Approximate values from a learned model for known or invented materials (not first-principles results).

[ML-DFT (r2SCAN)] LiBe3BO5 (Pmn21): formation energy from the elements = -2.79 eV/atom
[ML-r²SCAN, without spin-orbit coupling, over all directions] MgO2 (Pa-3): electron band mass = 3.5 m0
[ML-DFT (r2SCAN)] CrSc (P63/mmc) (remark: without LO-TO splitting): highest phonon wavenumber at q = 0 (without LO–TO splitting) = 251 1/cm
[ML-DFT (r2SCAN)] Hf4Ta28Ag8GeP7 (P4/mcc) (remark: without LO-TO splitting): highest phonon wavenumber at q = 0 (without LO–TO splitting) = 370 1/cm
[ML-r²SCAN with HSE06 band edges] VIr3 on AlGaAs2(001) (remark: this method failed a lab check): n-type Schottky barrier height = 0.90 eV
[ML-HSE06 + SOC] AlN–In0.25Al0.3125Ga0.4375N heterointerface, strained to Al0.1875Ga0.8125N (0001) (remark: this method failed a lab check): conduction band step from AlN to In0.25Al0.3125Ga0.4375N = -1.58 eV
[ML-DFT (r2SCAN)] GeRu2O6 (P42/mnm): εs = 19.4
[ML-DFT (r2SCAN)] zinc in aluminum at 900 K: ΔG_seg (bulk → GB) = -0.16 eV
[ML-DFT (r2SCAN)] tin in titanium at 550 K: ΔG_seg (bulk → GB) = -0.23 eV
[ML-r²SCAN+rVV10 with HSE06 band edges] Sc (0001)/1L-MoSSe (Se side down) (remark: this method failed a lab check): n-type Schottky barrier height = 0.68 eV
[ML-DFT (r2SCAN)] a-SiO2/a-HfO2 (oxide layer: 75% Sn + 25% La) (remark: a learned potential made the glass; this method failed a lab check; the HfO2 is largely crystalline): change in threshold voltage = -0.196 V
[ML-DFT (r2SCAN)] CaSr2Au4Al2Ge2 (P4/mmm): elastic shear modulus = 30.5 GPa